Machine-learning estimates, not calculations

{"compound": "anatase TiO2", "system": "v_Ti-mediated Sb_Ti diffusion, 3- charge state", "method": "surrogate HSE06 hybrid DFT", "migration barrier [eV]": 2.66}
{"compound": "GaAs", "space_group": "F-43m", "system": "Cu migration by the interstitial mechanism, zinc-blende, charge 0", "method": "ML-estimated r2SCAN meta-GGA", "migration barrier [eV]": 0.27}
{"compound": "4H-SiC", "system": "diffusion of interstitial Cr, 3+ charge state", "method": "surrogate HSE06 hybrid DFT", "migration barrier [eV]": 3.12}
{"compound": "zincblende BAs", "system": "diffusion of interstitial Mn, neutral charge state", "method": "surrogate r2SCAN meta-GGA", "migration barrier [eV]": 1.81}
{"compound": "LiTaO3", "space_group": "R3c", "system": "Pd migration by the interstitial mechanism, rhombohedral, charge +2", "method": "ML-predicted r2SCAN meta-GGA", "migration barrier [eV]": 1.87}
{"compound": "orthorhombic Si2N2O", "system": "v_N-mediated Cl_N diffusion, 1- charge state", "method": "estimated r2SCAN meta-GGA", "migration barrier [eV]": 4.69}
{"compound": "corundum Al2O3", "system": "diffusion of interstitial Mn, 2+ charge state", "method": "estimated r2SCAN meta-GGA", "migration barrier [eV]": 3.3}
{"compound": "rutile SnO2", "system": "diffusion of interstitial S, neutral charge state", "method": "ML-predicted r2SCAN meta-GGA", "migration barrier [eV]": 0.57}
{"compound": "Cu2O", "space_group": "Pn-3m", "system": "P migration by the interstitial mechanism, cuprite, charge +5", "method": "surrogate HSE06 hybrid DFT", "migration barrier [eV]": 1.39}
{"compound": "In2O3", "space_group": "Ia-3", "system": "N migration by the interstitial mechanism, bixbyite, charge -1", "method": "estimated r2SCAN meta-GGA", "migration barrier [eV]": 1.73}
{"compound": "monoclinic HfO2", "system": "v_Hf-mediated Fe_Hf diffusion, neutral charge state", "method": "ML-r2SCAN meta-GGA", "migration barrier [eV]": 3.3}
{"compound": "MgO", "system": "diffusion of interstitial Ag, 2+ charge state", "method": "ML-HSE06 hybrid DFT", "migration barrier [eV]": 0.96}
{"compound": "tetragonal SnO", "system": "diffusion of interstitial W, neutral charge state", "method": "ML-r2SCAN meta-GGA", "migration barrier [eV]": 1.44}
{"compound": "zincblende BN", "system": "diffusion of interstitial Ge, neutral charge state", "method": "surrogate r2SCAN meta-GGA", "migration barrier [eV]": 1.82}